Task: estimate the ML-r²SCAN with HSE06 band edges result for N replacing S (N$_{S}$) in K$_{3}$O$_{3}$SV (#11) (remark: further charges may be stable).
Answer: transition level above valence band (+1/0) 0.8 eV

Task: estimate the ML-DFT-HSE06 result for interstitial H in AgMg15S16 (I4/mmm) (remark: further charges may be stable).
Answer: transition level above valence band (+1/0) 1.2 eV

Q: What does ML-r²SCAN with HSE06 band edges give for Zr replacing La (Zr$_{La}$) in lanthanum magnesium arsenide LaMg$_{3}$As$_{3}$ (#148) (remark: further charges may be stable)?
A: The transition level above valence band (+1/0) is 1.2 eV.

Q: What does ML-DD-RSH-CAM give for Zr replacing Tm (Zr$_{Tm}$) in rubidium thulium oxide RbTmO$_{2}$ (#166) (remark: further charges may be stable; 4f levels left out)?
A: The transition level above valence band (+1/0) is 6.2 eV.

Task: estimate the ML-r²SCAN with HSE06 band edges result for N replacing O (N$_{O}$) in lanthanum magnesium platinum oxide La$_{2}$MgPtO$_{6}$ (#14) (remark: further charges may be stable).
Answer: transition level above valence band (+1/0) 1.0 eV

Task: estimate the ML-r²SCAN with HSE06 band edges result for Si replacing Ga (Si$_{Ga}$) in gallium aluminum nitride Ga$_{3}$AlN$_{4}$ (#8) (remark: further charges may be stable).
Answer: transition level above valence band (+1/0) 3.7 eV

Q: What does ML-r²SCAN with HSE06 band edges give for Sc replacing Mg (Sc$_{Mg}$) in magnesium zirconium nitride Mg$_{4}$ZrN$_{4}$ (#2) (remark: further charges may be stable)?
A: The transition level above valence band (+1/0) is 2.4 eV.

Q: What does ML-r²SCAN+rVV10 with HSE06 band edges give for an As-on-U antisite defect (As$_{U}$) in strontium lanthanum uranium arsenide Sr$_{3}$La$_{2}$UAs$_{6}$ (#12) (remark: further charges may be stable)?
A: The transition level above valence band (+1/0) is 0.5 eV.

Q: What does ML-DD-RSH-CAM give for interstitial Li (Li$_{i}$) in O$_{11}$P$_{2}$W$_{2}$ (#62) (remark: further charges may be stable)?
A: The transition level above valence band (+1/0) is 4.5 eV.

Q: What does ML-DFT-HSE06 give for an O-site vacancy (V$_{O}$) in strontium magnesium mercury oxide Sr$_{5}$Mg$_{13}$Hg$_{2}$O$_{22}$ (#4) (remark: further charges may be stable)?
A: The transition level above valence band (+1/0) is 1.0 eV.

Task: estimate the ML-r²SCAN+rVV10 with HSE06 band edges result for Er replacing Hg (Er$_{Hg}$) in CdHgSeTe (#160) (remark: further charges may be stable; 4f levels left out).
Answer: transition level above valence band (+1/0) 0.4 eV

Task: estimate the ML-DFT-HSE06 result for interstitial Ca in Ba2Ca3Mg3O8 (Cm) (remark: further charges may be stable).
Answer: transition level above valence band (+1/0) 4.7 eV

Q: What does ML-DFT-HSE06 give for Cl replacing O (Cl$_{O}$) in thortveitite-type indium disilicate (remark: further charges may be stable)?
A: The transition level above valence band (+1/0) is 4.6 eV.

Task: estimate the ML-DD-RSH-CAM result for a Te-on-Si antisite defect (Te$_{Si}$) in CsSiTe$_{2}$ (#1) (remark: further charges may be stable).
Answer: transition level above valence band (+1/0) 0.8 eV

Task: estimate the ML-DFT-HSE06 result for Al on Zn's site in Zn2Sn2As3P (C2) (remark: further charges may be stable).
Answer: transition level above valence band (+1/0) 1.0 eV

Task: estimate the ML-DFT-HSE06 result for a Rh-on-S antisite defect (Rh$_{S}$) in Ge$_{3}$Rh$_{2}$S$_{3}$ (#148) (remark: further charges may be stable).
Answer: transition level above valence band (+1/0) 0.0 eV